A machine-learned model estimated all of the following values to approximate the stated functional; they are not calculations or measurements. Some random noise has been added.

According to ML-predicted HSE06, the pair dissociation energy (energy needed to split the neutral pair into isolated neutral defects) for the nearest-neighbour pair of the La_Si substitutional defect and Sb at a site normally held by Ge in SiGe equals 1.9 eV.
We report the ML-predicted HSE06 binding energy for ZrO2 with substitutional Bi on the O site sitting right next to Sb substituting for O (remark: all defects neutral) as 1.2 eV.
Question: For Pt at an interstitial site at the interface between PdSn3 and Si(001) (remark: an idealized interface), what is the bulk-to-interface segregation energy in ML-predicted r2SCAN? Answer: about -2.8 eV.
For reference, the ML-predicted HSE06 neutral-state binding energy for interstitial F and substitutional Cu on the Ge site side by side in SiGe, ordered as zinc blende (the real alloy is random) is about 1.3 eV.
Estimated relaxed separation energy per unit area for Ce(001) on Ta2C(01-12) (anti-CdI2 structure) with a sheet density of 8.0e14 S atoms per cm² trapped beneath the film (remark: this method has passed no lab check, and failed one on pairs that react) (ML-predicted r2SCAN+rVV10): 2.46 J/m².
The ML-predicted HSE06 stepwise interstitial binding energy for O at an interstitial site trapped by a monovacancy with four S substituted in its first shell in germanium (remark: all defects neutral) is 1.2 eV.
ML-predicted HSE06 association energy (energy released on pairing, with all species neutral) for rutile TiO2 with interstitial Mo sitting right next to a vacant O site: 0.30 eV.
For a single Mg vacancy immediately neighbouring substitutional Sc on the Mg site in rock-salt MgO, the ML-predicted HSE06 neutral-pair binding energy (positive when the pair is more stable than its separate neutral parts) is about 5.4 eV.
System: an interstitial Pd atom in the interfacial region of amorphous Sn0.6Zn0.4O1.6/Si(001) (remark: an idealized interface; a learned potential made the glass); functional: ML-predicted r2SCAN; interfacial dopant segregation energy: -0.3 eV.
Note that the ML-predicted HSE06 neutral-pair binding energy (positive when the pair is more stable than its separate neutral parts) for a pair of adjacent defects in SiGe, ordered as zinc blende (the real alloy is random) comprising one Cd atom in place of a host Si atom and substitutional La on the Ge site is 1.2 eV.
Our ML-predicted HSE06 estimate of the defect-pair binding energy (all species neutral, positive for attraction) for Na substituting for Si immediately neighbouring Ta substituting for Si in SiGe is about 1.4 eV.
The ML-predicted r2SCAN prediction for the segregation energy (best interface site versus semiconductor bulk, negative values favour pile-up) of an interface between La5Si3 and Ge(001) containing the B-on-Ge substitution (remark: an idealized interface) is -1.2 eV.
Modelling an interstitial Ti atom adjacent to a single La atom replacing Al in α-Al2O3 (remark: all defects neutral) with ML-predicted HSE06, one finds that the defect-pair binding energy is 0.7 eV.
In ML-predicted r2SCAN+rVV10, the relaxed adhesion energy (work per area to split the interface, minimized over which surface keeps the impurity) associated with the Pd(001)/B-ended Mo2B(001) (CuAl2 structure) stack with Al impurities at 9.8e14 cm⁻² between the layers (remark: this method has passed no lab check, and failed one on pairs that react) is about 3.51 J/m2.
At the ML-predicted r2SCAN level, the segregation energy per dopant atom for substitutional Bi at the HfGe/Si(110) interface (remark: an idealized interface) is -1.0 eV.
Note on the Hf_i defect as a nearest neighbour of an interstitial Li atom in bulk 2H-WSe2: pair dissociation energy (energy needed to split the neutral pair into isolated neutral defects) with ML-predicted HSE06 is 0.8 eV.
The ML-predicted r2SCAN+rVV10 functional places the work of separation (relaxed separated slabs minus the joined interface, per unit area, with the impurity on its preferred side) for Ti-ended tetragonal perovskite-type PbTiO3(100) coated with Co(0001), with O impurities at 1.5e14 cm⁻² at the boundary (remark: this method failed a lab check: a work of adhesion's change between two substrates) at 1.41 J/m².
For the pair binding energy (energy of the isolated neutral defects minus that of the neutral pair) for a monovacancy and a single Bi atom replacing C on neighbouring sites in C (Fd-3m), the ML-predicted HSE06 value is about 10.5 eV.
